Rough figures, taken from calculations and perturbed at random.

We consider the RhBi/6H-SiC(0001) metal-semiconductor junction (remark: this method failed its lab check), for which the approximate r²SCAN with HSE06 band edges n-type SBH is 0.97 eV.
Estimated n-type SBH for Pm-3m LaPd3(100) on P43212 Y2Ge2O7(001) (remark: this method failed a lab check: a barrier's change between two metals on one substrate) (approximate r²SCAN+rVV10 with HSE06 band edges): 0.8 eV.
The approximate r²SCAN with HSE06 band edges result for the n-type SBH of the LaGa2/O-terminated diamond(110) metal-semiconductor junction (remark: this method failed its lab check) is about 3.9 eV.
Based on approximate r²SCAN+rVV10 with HSE06 band edges, the n-type SBH for monolayer MoSi2N4 on Au(100) (remark: this method failed a lab check: a barrier's change between two contacts, against spectra) is estimated at about 0.65 eV.
Based on approximate r²SCAN with hybrid band edges, the CBO (Ta0.8Al0.2O2.3 − SiGe3) for a-Ta0.8Al0.2O2.3 on top of SiGe3 (remark: a learned potential made the glass; this method failed its lab check) is estimated at about 1.89 eV.
Applied to YCrO3(100) with a Nb3Pt(110) overlayer (remark: this method failed a lab check: a barrier's change between two metals on one substrate), approximate r²SCAN+rVV10 with HSE06 band edges gives the n-type SBH as 1.88 eV.
The predicted n-type SBH for the TiS/6H-SiC(000-1) metal-semiconductor junction (remark: this method failed its lab check), using approximate r²SCAN with HSE06 band edges, is about 0.60 eV.
Applied to the Zr2Si/GaN(10-10) metal-semiconductor junction (remark: this method failed its lab check), approximate r²SCAN with HSE06 band edges gives the n-type SBH as about 1.26 eV.
Here the n-type SBH for SrTiO3(100) with a Zr(0001) overlayer (remark: this method failed a lab check: a barrier's change between two metals on one substrate) is given by approximate r²SCAN+rVV10 with HSE06 band edges as about -0.1 eV.
If you need the n-type SBH for the AuAl2/Si(111) metal-semiconductor junction (remark: this method failed its lab check), approximate r²SCAN with HSE06 band edges gives 0.80 eV.
We report the approximate r²SCAN with HSE06 band edges n-type SBH for the Ta3B4/c-BN(001) metal-semiconductor junction (remark: this method failed its lab check) as 2.8 eV.
Our approximate r²SCAN+rVV10 with HSE06 band edges estimate of the n-type SBH for BaPdS2(010) with a ZrH2(101) overlayer (remark: this method failed a lab check: a barrier's change between two metals on one substrate) is about 0.3 eV.
Method: approximate r²SCAN with HSE06 band edges; property: n-type SBH; structure: the VSi2/Si(111) metal-semiconductor junction, with S segregated at the interface (remark: this method failed its lab check); value: 0.47 eV.
As for Rh2Ge on N-terminated diamond(001) (remark: this method failed its lab check), the n-type SBH with approximate r²SCAN with HSE06 band edges comes out at about 3.66 eV.
